Sr$_2$CdP$_2$ (110) (I4/mmm, #139)
functional: ML-r2SCAN
γ$_{surf}$: 0.56 J/m^2

ErZn$_{12}$/ZnO(0001) metal-semiconductor junction
functional: ML-r2SCAN
specific interfacial energy: -0.38 J/m^2

bilayer P2Te3
functional: ML-r²SCAN+rVV10
remark: this method failed a lab check
work of separation W$_{sep}$: 0.329 J/m^2

Sr$_2$PaPuO$_8$ (Cmmm, #65)
functional: ML-r2SCAN
hole effective mass: 2.20 m_0

Mn$_2$Co$_4$Ga (Immm, #71)
functional: ML-r2SCAN
ω$_p$: 4.29 eV

Pt2IrO6 (Pnnm), neutral O vacancy, O-rich
functional: ML-r2SCAN
defect formation enthalpy ΔH$_f$: 2.78 eV

Sr$_2$NiTaO$_6$ (Fm$\bar{3}$m, #225)
functional: ML-r²SCAN+U
ω$_p$: 2.46 eV

Fd-3m La2Zr2O7(110) on R-3m TlBiS2(0001)
functional: ML-r²SCAN+rVV10 with HSE06 band edges
valence band step from TlBiS$_2$ to La$_2$Zr$_2$O$_7$: -2.54 eV

SrSc$_8$Si$_9$ (130) (Cmcm, #63)
functional: ML-r2SCAN
r²SCAN adsorption energy of CO: -1.81 eV

YAu on CdSe(000-1)
functional: ML-r²SCAN with HSE06 band edges
remark: this method failed a lab check
electron Schottky barrier: -0.21 eV

BaZnSn3 (I4mm), (110) surface
functional: ML-RPBE
*CH$_3$ adsorption energy ΔE from RPBE: 0.88 eV

In$_{0.3125}$Ga$_{0.6875}$As$_{0.5}$Sb$_{0.5}$/In$_{0.25}$Ga$_{0.75}$As heterojunction, pseudomorphic on InP(001)
functional: ML-HSE06 + spin-orbit coupling
remark: this method failed a lab check
conduction band step from In$_{0.3125}$Ga$_{0.6875}$As$_{0.5}$Sb$_{0.5}$ to In$_{0.25}$Ga$_{0.75}$As: -0.27 eV

Ca3YbS2I2 (P3m1)
functional: ML-r2SCAN
conduction-band effective mass: 0.58 m_0

Na$_6$CrF$_{12}$ (R$\bar{3}$, #148)
functional: ML-r2SCAN
remark: without LO-TO splitting
top zone-centre optical mode: 598 cm⁻¹

Ba$_2$Si (dibarium silicide) (Fd$\bar{3}$, #203), (100) facet
functional: ML-r2SCAN
IP: 2.03 eV

cubic BaS(100)/InSe(0001) (P6$_3$/mmc)
functional: ML-r²SCAN+rVV10 with HSE06 band edges
valence band step from InSe to BaS: 0.51 eV